Surrogate-model predictions

formula & theory & remark & ideal work of separation [J m-2] \\
\hline
V$_3$Ge(111)/Pr$_2$O$_2$S(0001) interface & estimated r²SCAN+rVV10 & this method failed a lab check: work of separation & 2.4 \\
Ru$_5$Si$_3$(010)/ScSe(100) interface & estimated r²SCAN+rVV10 & - & 2.68 \\
Co(0001) on NbO(110) (niobium monoxide structure) & estimated r²SCAN+rVV10 & this method has passed no lab check, and failed one on pairs that react & 3.27 \\
NiAl(110)/LaOF(100) interface & estimated r²SCAN+rVV10 & this method failed a lab check: work of separation & 1.41 \\
Fm-3m Yb(100) on P-3m1 Co2AlSi2(01-11) & estimated r²SCAN+rVV10 & - & 2.42 \\
HfRu(110)/Ti$_6$Ge$_5$(110) interface & estimated r²SCAN+rVV10 & - & 3.62 \\
Ta$_2$N(11$\bar{2}$$\bar{1}$)/VTc(110) interface & estimated r²SCAN+rVV10 & - & 4.69 \\
Ag(111)/Sr$_3$SnO(100) interface & estimated r²SCAN+rVV10 & - & 1.52 \\
TiB(001)/MoSi$_2$(001) interface & estimated r²SCAN+rVV10 & - & 4.26 \\
tetragonal MoO$_2$(100)/Ag$_3$Sn(001) interface & estimated r²SCAN+rVV10 & - & 0.79 \\
P4/mbm Ta3B2(110) on C2/m CuAl(001) & estimated r²SCAN+rVV10 & - & 3.82 \\
LaZn$_5$(0001)/Ta$_2$O$_5$(100) interface & estimated r²SCAN+rVV10 & this method failed a lab check: work of separation & 1.36 \\
LiAlO$_2$(100)–Au(001) interface & estimated r²SCAN+rVV10 & this method failed a lab check: a work of adhesion's change between two substrates & 0.56 \\
AgGaSe$_2$(101)/ZnIn$_2$Te$_4$(100) interface & estimated r²SCAN+rVV10 & - & 0.48 \\
PtSi(100)/ZnAs(010) interface & estimated r²SCAN+rVV10 & this method failed a lab check: work of separation & 1.76 \\
MgPd(111)/CoF$_2$(100) interface & estimated r²SCAN+rVV10 & this method failed a lab check: work of separation & 1.41 \\
Ni(100)/CaAgP(10$\bar{1}$0) interface & estimated r²SCAN+rVV10 & this method failed a lab check: work of separation & 3.05 \\
NbGe$_2$(10$\bar{1}$0)/Rb$_2$PtS$_2$(001) interface & estimated r²SCAN+rVV10 & this method failed a lab check: work of separation & 0.48 \\
LaSb$_5$O$_{12}$(10$\bar{1}$4)/Ba$_3$SiO$_5$(112) interface & estimated r²SCAN+rVV10 & - & 0.92 \\
I4/mcm Hf2Si(001) on I4/mmm In(001) & estimated r²SCAN+rVV10 & - & 2.69 \\
ThOTe(001)/SrO(100) interface & estimated r²SCAN+rVV10 & - & 0.35 \\
C2/m Ni3Sn4(001) on Pm-3m BaSnO3(100) & estimated r²SCAN+rVV10 & this method failed a lab check: work of separation & 1.57 \\
Nd$_2$O$_2$S(0001)/ZnO(10$\bar{1}$0) interface & estimated r²SCAN+rVV10 & - & 1.18 \\
Pa-3 CuS2(110) on Fd-3m ZnGa2O4(110) & estimated r²SCAN+rVV10 & this method failed a lab check: work of separation & 1.15 \\